Estimated by a model fitted to DFT

SiC in F-43m, K migration by the vacancy mechanism, 3C, on Si's site, paired with a vacancy of Si, charge +1
functional: ML-r2SCAN
migration barrier: 4.77 eV

bixbyite Sc₂O₃, migration of the bromine interstitial, q=-1
functional: ML-estimated r2SCAN
migration barrier: 1.66 eV

zincblende CdTe, vacancy-mediated carbon diffusion on the tellurium sublattice, q=0
functional: ML-estimated r2SCAN
migration barrier: 1.64 eV

zincblende ZnSe, vacancy-mediated indium diffusion on the zinc sublattice, q=-1
functional: ML-predicted HSE06
migration barrier: 1.54 eV